Estimates, from a fitted model

For each compound: ML-estimated compression modulus [GPa]; ML-estimated thermal conductivity λ [W/(m K)]; ML-estimated volume per atom [Å³ per atom]; ML-estimated shear modulus [GPa]; ML-estimated Debye temperature [K]
K1.65Na0.35MgC2O6 55, 2.13, 12.24, 29.9, 454
Mg<sub>2.99</sub>Ni<sub>0.01</sub>Sb<sub>1.5</sub>Bi<sub>0.5</sub> 41.5, 1.24, 26.5, 14.9, 206
RuS<sub>1.85</sub>Se<sub>0.15</sub> 184, 13.5, 14.92, 124, 523
V<sub>0.96</sub>Mo<sub>0.04</sub>O<sub>2</sub> 186, 3.22, 10.33, 73, 587
P6/mmm Zr0.9Sc0.1B2 231, 90, 10.27, 225, 924
cubic Ba<sub>0.92</sub>Ni<sub>4</sub>Sb<sub>8.24</sub>Sn<sub>3.76</sub> (No. 204) 79, 14.0, 23.5, 43.3, 263
InAlBi2 44.7, 3.44, 33.7, 18.3, 165
Fe(CeO<sub>2</sub>)<sub>2</sub> 131, 2.76, 13.95, 53, 377
AlNb2N 198, 23.6, 13.78, 112, 512
Cs<sub>4</sub>Ge<sub>23</sub> 52, 5.7, 24.7, 28.4, 243
Nd3Ga3Sb4Pb4O23 132, 1.67, 13.16, 63, 382
Ti<sub>0.4</sub>W<sub>0.6</sub>C 347, 31.3, 10.27, 219, 642
K<sub>6</sub>FeS<sub>4</sub> 24.9, 1.47, 29.4, 9.9, 232
EuSeClO<sub>4</sub> 44.0, 2.95, 16.31, 22.5, 261
LiFeAg<sub>2</sub>Mo<sub>3</sub>O<sub>12</sub> 80, 1.31, 13.35, 26.8, 322
cubic GaSi<sub>3</sub>N<sub>4</sub> (No. 221) 173, 27.1, 11.16, 118, 759
GaB<sub>0.92</sub>Ni<sub>0.08</sub>H<sub>10</sub>C<sub>2</sub> 9.0, 1.87, 9.90, 5.2, 278
Ba<sub>2</sub>PrZr<sub>2</sub>AlO<sub>9</sub> 143, 2.04, 14.06, 79, 477
Ti2PdGe4 132, 6.6, 16.14, 61, 362
Pt<sub>2</sub>VNiO<sub>6</sub> 164, 5.9, 11.28, 60, 367
potassium triiodide 7.3, 0.58, 44.0, 3.86, 97.0
La<sub>5</sub>Cu<sub>6.28</sub>Mg<sub>0.05</sub>S<sub>7</sub>O<sub>4</sub> 84, 1.47, 17.33, 41.6, 317
SrEuAlZnO<sub>5</sub> 133, 3.79, 12.24, 67, 442
NdFeBiO<sub>0.46</sub>F<sub>0.54</sub> 78, 2.27, 20.3, 34.2, 221